Estimates, from a fitted model

# ML-estimated lattice constant a [Angstrom]; ML-estimated Debye temperature [K]
O₉Sr₃V₄ (R3) 5.296 463
Bi₂FeO₆ (P4₂/mnm) 4.676 366
NaO₈Te₂Y (I4₁/a) 5.576 386
Zn₀.₈₆Pt₀.₁₄ (Fm3̄m) 8.81 296
Li₃Se₄Ta (P4̄3m) 6.63 147
Cd0.85Ni0.15S (P63mc) 5.450 224
AlMg₂Pd (F4̄3m) 7.53 374
Cs₄F₁₂Ni₂Sn (I4₁/amd) 7.70 229
ZrMg3 (Pm-3m) 4.213 385
F₆LiTi (R3̄) 5.127 372
NaYbF3 (Pm-3m) 4.465 343
LaNi2.18Fe2.82 (P6/mmm) 5.103 304
MnN₃Na₃Sr (R3̄) 6.84 382
CoMgY (P6̄2m) 7.18 282
CLuNi₂Ru₂ (I4/mmm) 4.388 303
CoFeHNb (Fm3̄m) 5.861 441
Ca₃Cr₂O₉W (P6̄2c) 6.59 553
ZnCoF6 (R-3m) 4.993 344
Tl3BiTe3 (P213) 9.36 107
GaKS₂ (I4/mcm) 8.19 255
HLa₄Ru (F4̄3m) 12.16 169
F₆InMnNa (P321) 7.78 331
Zn₀.₆Cu₁.₄ (Pm3̄m) 3.511 342
CrCsS₂ (R3̄m) 3.818 269
CeKO₂ (R3̄m) 3.618 358
Si₂SnZr₃ (P6₃/mmc) 4.302 432
Ag₃S₄Ta (P4₁22) 6.88 155
GaN0.97As0.03 (P63mc) 3.259 618
AlSi₂Tm (I4/mmm) 4.009 374
C₃GaN (Pm3̄m) 4.124 526
HoInNi₄ (P6/mmm) 6.180 317
F₆Rb₂Rh (P4₂/mnm) 6.89 195